crystal, space group, system, theory, remark, result
Ca2B5, C2/c, -, ML-r²SCAN, -, intraband plasma frequency 2.07 eV
K2MoO4(001) surface, "Fddd, no. 70", from the bulk band edges, ML-r²SCAN, -, ionization energy 7.24 eV
Bi2CoAlO6, "R3, no. 146", -, ML-r2SCAN+U, -, electron effective mass m* 0.75 m_0
Ba2Ag2Te3, "R-3m, no. 166", gallium-for-barium substitution, ML-HSE, further charges may be stable, charge-state transition level (+1/0) referenced to the VBM 0.55 eV
Rh3Re/a-Al2O3 interface, -, -, ML-r²SCAN, a learned potential made the glass; this method failed a lab check, effective work function 4.67 eV
P-3m1 SnS2(0001) on C2/c CaGa4O7(100), -, -, ML-r2SCAN+rVV10, this method failed a lab check, ideal work of separation 0.47 J/m^2
DyNbO4, "I41/amd, no. 141", -, ML-r²SCAN, -, ΔHf -3.43 eV per atom
Zn5Ga2Te8, "I-4m2, no. 119", -, ML-r2SCAN+rVV10, -, valence-band hole effective mass 0.53 m_0